# ML estimates for materials that may not exist (not simulated directly)

At the ML-r2SCAN+rVV10 level, a ZnO₂H₂(001) (P2₁2₁2₁)/InGaAs₂(100) (P-4m2) [zincblende (110)] junction, coincidence cell 3 (remark: this method failed a lab check) shows a work per unit area to separate the interface into two free surfaces of 0.90 J/m^2.
According to ML-HSE06 hybrid DFT, a N-on-S substitution (NS) in P₂S₇ (P2₁/c) (remark: further charges may be stable) has a (0/1-) charge transition level above the VBM of 0.99 eV.
At the ML-r2SCAN+rVV10 level, Si₀.₄₈Hf₀.₄₁Y₀.₁₁O₁.₉₄ glass (remark: a learned potential made the glass) shows a Young's modulus of 94 GPa.
At the ML-DFT (PBEsol) level, YSc3Pb2C2 (P63/mmc) shows an estimated band gap of 0.00 eV.
According to ML-r2SCAN meta-GGA, the (100) surface of MgZn4O5 (Imm2) has an ionisation energy of 5.95 eV.
At the ML-r2SCAN+rVV10 level, bilayer LiNb2S4 (remark: this method failed a lab check) shows an energy per unit area required to separate the layers of 0.388 J/m^2.
According to ML-r2SCAN meta-GGA, the silver barium gallium sulfide AgBa₂GaS₄ (I-42m) (temp. 300 K) has an isotope-pure lattice thermal conductivity (LTC) of 1.04 W/m·K.
According to ML-r2SCAN+rVV10 with HSE06 band edges, the monolayer BiOBr/In(101) interface (remark: this method failed a lab check) has a Schottky barrier Φn of -0.40 eV.
At the ML-r2SCAN meta-GGA level, W-Zr glass (40 at.% Zr, balance W) (remark: a learned potential made the glass) shows a ρ of 12.97 g/cc.
At the ML-r2SCAN+rVV10 with HSE06 band edges level, the monolayer SnS₂/Mo(110) interface (remark: this method failed a lab check) shows a Schottky barrier Φn of 0.98 eV.
According to ML-r2SCAN meta-GGA, the (001) surface of NaCaO(OH) (P21) (from the bulk band edges) has an ionisation energy of 3.87 eV.
According to ML-r2SCAN with HSE06's shift, amorphous Ga46Si20Se34 (remark: a learned potential made the glass; this method failed a lab check) has an estimated Tauc optical gap of 1.21 eV.
At the ML-r2SCAN+rVV10 level, C4H2OS4 (P21/c) shows a hole effective mass of 4.3 mₑ.
According to ML-RPBE, the Y₄Mg₄TePdPbO₁₆(110) surface (P-1) has an Ead of C using RPBE of 3.85 eV.
According to ML-r2SCAN meta-GGA, the scandium hafnium nitride Sc₈Hf₇N₆ (R-3m) has a K0 of 127 GPa.
According to ML-r2SCAN+rVV10 with HSE06 band edges, CuInSe₂(110) (I-42d) covered by Cu₂CdSnTe₄(001) (I-42m) has a valence band discontinuity ΔEv (positive if higher in Cu₂CdSnTe₄) of 0.41 eV.